Calculated results with some random noise added

With approximate HSE06, we obtain for Be occupying one Ga site immediately neighbouring the F-on-N substitution in wurtzite GaN a complex binding energy with E_F at mid-gap of 1.89 eV.
With approximate HSE06, we obtain for S on the N sublattice adjacent to O at a site normally held by N in w-AlN a binding energy (positive if they attract) (Fermi level at the conduction band's bottom) of 0.76 eV.
Calculations on a complex of a single N atom replacing O and Zn at an interstitial site at nearest-neighbour separation in wurtzite ZnO with approximate HSE06 yield a E_B (neutral) of 2.82 eV.
With approximate HSE06, we obtain for one F atom in an interstitial position and the Ge_Zr substitutional defect side by side in monoclinic ZrO2 (remark: Ge_Zr–F_i can rearrange into a lower defect; F_i can rearrange into a lower defect) a pair binding energy at total charge -3 of -0.09 eV.
Calculations on one In atom in place of a host Hf atom and the O vacancy side by side in monoclinic HfO2 with approximate HSE06 yield a binding energy with the Fermi level at the conduction band's bottom of 1.35 eV.
With approximate HSE06, we obtain for Mg on the Si sublattice immediately neighbouring a single F interstitial in 4H-SiC a defect-pair binding energy for Mg_Si(-2) + F_i(-1) → Mg_Si–F_i(-3) of -0.42 eV.
With approximate HSE06, we obtain for B occupying one Si site adjacent to the Si vacancy in SiGe, ordered as zinc blende (the real alloy is random) (remark: B_Si–v_Si(-3) can rearrange into a lower defect; B_Si–v_Si can rearrange into a lower defect; B_Si(-1) can rearrange into a lower defect) a binding energy of the pair in charge state -3 of -0.53 eV.
With approximate HSE06, we obtain for the Pt_Si-Zn_Si pair in diamond cubic Si in Fd-3m an energy gain upon Pt_Si(0) + Zn_Si(-1) → Pt_Si–Zn_Si(-1) of 1.1 eV.
Calculations on a single W atom replacing In and Ge at a site normally held by In side by side in bixbyite In2O3 in Ia-3 with approximate HSE06 yield a binding energy for all-neutral constituents of -0.79 eV.
Calculations on a vacant Ca site next to a Ca vacancy in CaF2 in Fm-3m with approximate HSE06 (remark: the host may rearrange around v_Ca–v_Ca(-2)) yield a binding energy (positive if they attract) (v_Ca(-1) + v_Ca(-1) → v_Ca–v_Ca(-2)) of 1.02 eV.
With approximate HSE06, we obtain for C in place of one As atom beside a C atom occupying an As site in B3 AlAs a binding energy with pair and constituents neutral of -0.75 eV.
Calculations on Be replacing a Ga atom paired with Sn replacing an In atom in In0.5Ga0.5As, with In and Ga in alternate (001) planes (the real alloy is mostly random) with approximate HSE06 (remark: Be_Ga–Sn_In(0) can rearrange into a lower defect) yield a binding energy (positive if they attract) (between neutral defects) of 1.52 eV.
With approximate HSE06, we obtain for Mg on C's site next to N on C's site in C in Fd-3m a binding energy with pair and constituents neutral of 5.2 eV.
With approximate HSE06, we obtain for the Cl-on-Te substitution paired with substitutional Na on the Cd site at nearest-neighbour distance in zinc-blende CdTe in F-43m a pair binding energy for a Fermi level at the conduction band's bottom of 0.76 eV.
Calculations on the O monovacancy adjacent to F substituting for O in beta-Ga2O3 with approximate HSE06 yield a binding energy (positive if they attract) (Fermi level at mid-gap) of -0.84 eV.
With approximate HSE06, we obtain for C on the O sublattice next to one Si atom in place of a host Al atom in alpha-Al2O3 in R-3c a pair binding energy (C_O(0) + Si_Al(+1) → C_O–Si_Al(+1)) of 0.68 eV.
Calculations on an interstitial H atom in the first coordination shell of a single Ge vacancy in alpha-quartz GeO2 in P3121 with approximate HSE06 (remark: v_Ge–H_i can rearrange into a lower defect; v_Ge can rearrange into a lower defect) yield a binding energy (positive if they attract) (v_Ge(-1) + H_i(+1) → v_Ge–H_i(0)) of 3.04 eV.
With approximate HSE06, we obtain for O on the N site beside O on the N site in Si2N2O in Cmc21 a binding energy (attraction positive) for O_N(-1) + O_N(-1) → O_N–O_N(-2) of 0.65 eV.
Calculations on a nearest-neighbor pair of Ti substituting for Mg and a Ga atom occupying a Mg site in rock-salt MgO with approximate HSE06 yield a pair binding energy (Ga_Mg(+1) + Ti_Mg(+1) → Ga_Mg–Ti_Mg(+2)) of -0.26 eV.
With approximate HSE06, we obtain for Si on the As site beside Be on the Ga site in zinc-blende GaAs in F-43m a binding energy (positive if they attract) (Fermi level at the valence band's top) of 0.23 eV.
With approximate HSE06, we obtain for a vacant Ti site beside F on the O site in tetragonal SrTiO3 (remark: sensitive to the host's soft mode; the perfect host can distort, which the reference lacks; the host may rearrange around F_O–v_Ti(+1); F_O–v_Ti can rearrange into a lower defect; the host may rearrange around v_Ti(0); v_Ti can rearrange into a lower defect) a binding energy (positive if they attract) (Fermi level at the host's own trapped hole's level) of 0.31 eV.
With approximate HSE06, we obtain for the C-on-B substitution and S at a site normally held by N side by side in BN in F-43m (remark: C_B–S_N(0) can rearrange into a lower defect; C_B–S_N can rearrange into a lower defect) a binding energy with pair and constituents neutral of 1.57 eV.
With approximate HSE06, we obtain for Si on the La sublattice as a nearest neighbour of Si at a site normally held by La in hexagonal La2O3 a binding energy (positive if they attract) (between neutral defects) of 0.94 eV.
Calculations on a single H interstitial next to a vacancy on the O sublattice in cubic Y2O3 in Ia-3 with approximate HSE06 (remark: the atom fills the vacancy) yield a pair binding energy (v_O(+2) + H_i(-1) → v_O–H_i(+1)) of 2.79 eV.
Calculations on one F atom in place of a host S atom as a nearest neighbour of one Cl atom in place of a host S atom in bulk 2H-MoS2 with approximate HSE06 yield a binding energy of the pair in charge state -1 of 0.09 eV.
With approximate HSE06, we obtain for a nearest-neighbor pair of interstitial oxygen and bismuth on the germanium site in germanium (remark: the host may rearrange around Bi_Ge–O_i(-1)) a binding energy (positive if they attract) (Bi_Ge(+1) + O_i(0) + 2 e⁻ → Bi_Ge–O_i(-1)) of -0.07 eV.
With approximate HSE06, we obtain for N at an O site beside N at an O site in ZrSiO4 in I41/amd a complex binding energy, N_O(-1) + N_O(-1) → N_O–N_O(-2) of -0.27 eV.
With approximate HSE06, we obtain for B in place of one Si atom beside an Al atom occupying a Si site in zircon-type HfSiO4 (remark: Al_Si–B_Si can rearrange into a lower defect) an energy released by the reaction Al_Si(-1) + B_Si(+1) → Al_Si–B_Si(0) of 0.69 eV.
With approximate HSE06, we obtain for the first-neighbour pair formed by one Al atom in place of a host Hf atom and Ga at a site normally held by Hf in HfZrO4 in Pc (an ordered alloy) (remark: some electrons of Al_Hf–Ga_Hf(-4) may be the host's own; Al_Hf–Ga_Hf(-4) may not be converged; some electrons of Ga_Hf(-3) may be the host's own; the host may rearrange around Ga_Hf(-3)) an association energy for Al_Hf(-1) + Ga_Hf(-3) → Al_Hf–Ga_Hf(-4) of -0.01 eV.
Calculations on a nearest-neighbor pair of a Si_In substitution and substitutional silicon on the indium sublattice in zinc-blende InP in F-43m with approximate HSE06 yield a charge-neutral pair binding energy of -0.36 eV.
With approximate HSE06, we obtain for the V_Si-O_i pair in β-Si3N4 (remark: v_Si–O_i(-1) can rearrange into a lower defect; v_Si–O_i can rearrange into a lower defect; v_Si can rearrange into a lower defect) a fixed-charge binding energy (q = -1) of 1.79 eV.
With approximate HSE06, we obtain for N at an O site beside N at an O site in low quartz (SiO2) a binding energy (positive if they attract) (N_O(0) + N_O(+1) → N_O–N_O(+1)) of 2.36 eV.